ML estimates for known or invented materials (not simulated directly)

[ML-DFT-r2SCAN] a-SiO2/a-HfO2 (oxide layer: 50% Nb + 50% Tb) (remark: a learned potential made the glass; this method failed a lab check; the HfO2 is largely crystalline): V_th shift = -0.189 V
[ML-DFT-r2SCAN] a-SiO2/a-HfO2 (oxide layer: 75% Dy + 25% Te) (remark: a learned potential made the glass; this method failed a lab check; the HfO2 is largely crystalline): V_th shift = -0.418 V
[ML-DFT-r2SCAN] a-SiO2/a-HfO2 (oxide layer: 50% C + 50% Ca) (remark: a learned potential made the glass; this method failed a lab check; the HfO2 is largely crystalline): V_th shift = -0.766 V
[ML-DFT-r2SCAN] a-SiO2/a-HfO2 (oxide layer: 50% Sc + 50% Mo) (remark: a learned potential made the glass; this method failed a lab check; the HfO2 is largely crystalline): V_th shift = -0.165 V
[ML-DFT-r2SCAN] amorphous SiO2/HfO2 with an oxide layer of 50% Li and 50% U (remark: a learned potential made the glass; this method failed a lab check; the HfO2 is largely crystalline): V_th shift = -0.594 V
[ML-DFT-r2SCAN] a-SiO2/a-HfO2 (oxide layer: 75% Ca + 25% Ag) (remark: a learned potential made the glass; this method failed a lab check; the HfO2 is largely crystalline): V_th shift = -1.034 V
[ML-DFT-r2SCAN] a-SiO2/a-HfO2 (oxide layer: 75% Lu + 25% Al) (remark: a learned potential made the glass; this method failed a lab check; the HfO2 is largely crystalline): V_th shift = -0.175 V
[ML-DFT-r2SCAN] amorphous SiO2/HfO2 with an oxide layer of 75% Tb and 25% V (remark: a learned potential made the glass; this method failed a lab check; the HfO2 is largely crystalline): V_th shift = -0.314 V
[ML-DFT-r2SCAN] amorphous SiO2/HfO2 stack with a layer of indium oxide at a cation areal density of 3.6×10¹⁴ cm⁻² (remark: a learned potential made the glass; this method failed a lab check; the HfO2 is largely crystalline): V_th shift = -0.168 V
[ML-DFT-r2SCAN] a-SiO2/a-HfO2 (oxide layer: 50% Ba + 50% Te) (remark: a learned potential made the glass; this method failed a lab check; the HfO2 is largely crystalline): V_th shift = -1.040 V
[ML-DFT-r2SCAN] a-SiO2/a-HfO2 (oxide layer: 50% Lu + 50% Zr) (remark: a learned potential made the glass; this method failed a lab check; the HfO2 is largely crystalline): V_th shift = -0.143 V
[ML-DFT-r2SCAN] amorphous SiO2/HfO2 stack with a layer of gadolinium oxide at a cation areal density of 10.9×10¹⁴ cm⁻² (remark: a learned potential made the glass; this method failed a lab check; the HfO2 is largely crystalline): V_th shift = -0.446 V
[ML-DFT-r2SCAN] amorphous SiO2/HfO2 with an oxide layer of 50% Lu and 50% Pm (remark: a learned potential made the glass; this method failed a lab check; the HfO2 is largely crystalline): V_th shift = -0.399 V
[ML-DFT-r2SCAN] a-SiO2/a-HfO2 (oxide layer: 75% Ce + 25% Be) (remark: a learned potential made the glass; this method failed a lab check; the HfO2 is largely crystalline): V_th shift = -0.424 V
[ML-DFT-r2SCAN] a-SiO2/a-HfO2 (oxide layer: 75% Ta + 25% W) (remark: a learned potential made the glass; this method failed a lab check; the HfO2 is largely crystalline): V_th shift = -0.226 V
[ML-DFT-r2SCAN] a-SiO2/a-HfO2 (oxide layer: 50% Ga + 50% Lu) (remark: a learned potential made the glass; this method failed a lab check; the HfO2 is largely crystalline): V_th shift = -0.078 V
[ML-DFT-r2SCAN] a-SiO2/a-HfO2 (oxide layer: 75% Cs + 25% Dy) (remark: a learned potential made the glass; this method failed a lab check; the HfO2 is largely crystalline): V_th shift = -1.769 V
[ML-DFT-r2SCAN] amorphous SiO2/HfO2 with an oxide layer of 75% Te and 25% Lu (remark: a learned potential made the glass; this method failed a lab check; the HfO2 is largely crystalline): V_th shift = -0.676 V
[ML-DFT-r2SCAN] amorphous SiO2/HfO2 with an oxide layer of 75% Ti and 25% Tl (remark: a learned potential made the glass; this method failed a lab check; the HfO2 is largely crystalline): V_th shift = -0.349 V
[ML-DFT-r2SCAN] a-SiO2/a-HfO2 (oxide layer: 50% Nb + 50% Zr) (remark: a learned potential made the glass; this method failed a lab check; the HfO2 is largely crystalline): V_th shift = -0.114 V
[ML-DFT-r2SCAN] amorphous SiO2/HfO2 with an oxide layer of 50% P and 50% Zr (remark: a learned potential made the glass; this method failed a lab check; the HfO2 is largely crystalline): V_th shift = -0.293 V
[ML-DFT-r2SCAN] a-SiO2/a-HfO2 (oxide layer: 75% Ag + 25% Sm) (remark: a learned potential made the glass; this method failed a lab check; the HfO2 is largely crystalline): V_th shift = -0.882 V
[ML-DFT-r2SCAN] a-SiO2/a-HfO2 (oxide layer: 50% Ta + 50% Sm) (remark: a learned potential made the glass; this method failed a lab check; the HfO2 is largely crystalline): V_th shift = -0.245 V
[ML-DFT-r2SCAN] a-SiO2/a-HfO2 (oxide layer: 75% Ti + 25% Pa) (remark: a learned potential made the glass; this method failed a lab check; the HfO2 is largely crystalline): V_th shift = -0.118 V
[ML-DFT-r2SCAN] amorphous SiO2/HfO2 gate stack with NaO_x dipole layer (remark: a learned potential made the glass; this method failed a lab check; the HfO2 is largely crystalline): V_th shift = -1.634 V
[ML-DFT-r2SCAN] a-SiO2/a-HfO2 (oxide layer: 75% Ba + 25% Ge) (remark: a learned potential made the glass; this method failed a lab check; the HfO2 is largely crystalline): V_th shift = -1.127 V
[ML-DFT-r2SCAN] a-SiO2/a-HfO2 (oxide layer: 75% Mg + 25% Al) (remark: a learned potential made the glass; this method failed a lab check; the HfO2 is largely crystalline): V_th shift = -0.254 V
[ML-DFT-r2SCAN] a-SiO2/a-HfO2 (oxide layer: 50% Nd + 50% Sc) (remark: a learned potential made the glass; this method failed a lab check; the HfO2 is largely crystalline): V_th shift = -0.381 V
[ML-DFT-r2SCAN] amorphous SiO2/HfO2 with an oxide layer of 75% Ho and 25% Tb (remark: a learned potential made the glass; this method failed a lab check; the HfO2 is largely crystalline): V_th shift = -0.359 V
[ML-DFT-r2SCAN] amorphous SiO2/HfO2 with an oxide layer of 75% Ge and 25% Pb (remark: a learned potential made the glass; this method failed a lab check; the HfO2 is largely crystalline): V_th shift = -0.412 V
[ML-DFT-r2SCAN] a-SiO2/a-HfO2 (oxide layer: 50% Ti + 50% Dy) (remark: a learned potential made the glass; this method failed a lab check; the HfO2 is largely crystalline): V_th shift = -0.187 V